To the reader: each result here is what a machine-learned model estimates the named functional would give, not a calculation or measurement. Some random noise has been added.

The interface segregation energy (lowest-energy interface site minus semiconductor bulk site) that estimated DFT (r2SCAN) assigns to the O interstitial at the Si(111) face beneath a layer of YGa (remark: an idealized interface) is about -2.1 eV.
What does estimated hybrid DFT (HSE06) give for the binding energy (positive if they attract) (between neutral defects) of the Au–vacancy complex (Au_Si–V_Ge) in zinc-blende Si0.5Ge0.5 (alloy in an ordered configuration)? about 1.1 eV.
The estimated DFT (r2SCAN) prediction for the best-site segregation energy of an interface between Zr0.9Y0.1O1.95 and Si(100) containing P occupying one Si site (remark: an idealized interface; a learned potential made the glass) is -0.7 eV.
Result for Tl(0001) deposited over 7.9e14 atoms/cm² of H on MgF2(101) (rutile structure) (remark: this method failed a lab check: a work of adhesion's change between two substrates), estimated r2SCAN+rVV10 level, separation energy per unit area (after relaxation, impurity kept on the side that minimizes the energy): 0.3 J m⁻².
In the case of HfSi (FeB type) on SiGe(110) with a single Nb interstitial at the interface (remark: an idealized interface), the bulk-to-interface transfer energy (dopant energy at the best interface site minus that in the semiconductor) from estimated DFT (r2SCAN) is -2.50 eV.
System: interstitial O placed at the ZrSi2-on-Ge(111) interface (remark: an idealized interface); functional: estimated DFT (r2SCAN); segregation energy (minimum dopant energy over interface sites minus its energy within the semiconductor): -1.78 eV.
Q: What is the estimated hybrid DFT (HSE06) binding energy (positive if they attract) (between neutral defects) for a missing F atom adjacent to the W interstitial in CaF2 (No. 225)? A: 0.36 eV.
Turning to B replacing Hf neighboring a vacancy on the O sublattice (BHf–VO) in m-HfO₂, the estimated hybrid DFT (HSE06) E_bind (energy cost of separating the pair) for neutral defects amounts to about 3.9 eV.
We consider YTaO4(010) (M′-fergusonite structure) covered first with O at 0.86 monolayer coverage and then with Pd(001) (remark: this method failed a lab check: a work of adhesion's change between two substrates), for which the estimated r2SCAN+rVV10 relaxed interfacial work of separation is about 0.2 J m⁻².
Turning to a nearest-neighbor Si$_\text{O}$–N$_\text{O}$ pair in cubic cuprous oxide (Pn-3m), the estimated hybrid DFT (HSE06) binding energy (positive if they attract) (between neutral defects) amounts to -0.6 eV.
Going by estimated hybrid DFT (HSE06), the overall cluster binding energy (all species neutral, positive when more stable than the fully separated parts) for a vacant site bordered by one B and three Sb in substitutional positions in α-Ge should be about 5.09 eV.
